All results below come from a machine-learned surrogate that estimates what the named method would give; none is a calculation or measurement. Some random noise has been added.

In ML-predicted r²SCAN, the interfacial segregation energy associated with selenium occupying one Si site at the boundary between SiGe(110) and a film of ZrGe (remark: an idealized interface) is about -2.0 eV.
In ML-predicted r²SCAN, the segregation energy (negative when the best interface site is more stable than a site inside the semiconductor) associated with VGe2 on Si(111) with the Ti_i defect at the interface (remark: an idealized interface) is -2.15 eV.
Going by ML-predicted r²SCAN, the segregation energy per atom (most stable interface position minus a position inside the semiconductor) for substitutional arsenic on the Ge site in the interfacial region of MoSi2/Ge(100) (remark: an idealized interface) should be -1.2 eV.
If you need the dopant segregation energy (positive if the dopant prefers the semiconductor interior to every interface site) for substitutional aluminum on the Si site at the interface of TiPdGe on Si(100) (remark: an idealized interface), ML-predicted r²SCAN gives -1.1 eV.
For magnesium occupying one Si site at the interface of Gd5Si3 on Si(111) (remark: an idealized interface), the dopant segregation energy (positive if the dopant prefers the semiconductor interior to every interface site) at the ML-predicted r²SCAN level of theory is -2.6 eV.
For the YPt2/Si(110) heterointerface hosting the Se_Si substitutional defect (remark: an idealized interface), ML-predicted r²SCAN gives the interfacial segregation energy as -2.6 eV.
We consider TiO2 on Si(100) with an interstitial cobalt atom at the interface (remark: an idealized interface; a learned potential made the glass), for which the ML-predicted r²SCAN segregation energy per atom (most stable interface position minus a position inside the semiconductor) is -1.0 eV.
ML-predicted r²SCAN segregation energy (minimum dopant energy over interface sites minus its energy within the semiconductor) for Be on Ge(110) with the Mo_i defect at the interface (remark: an idealized interface): -2.88 eV.
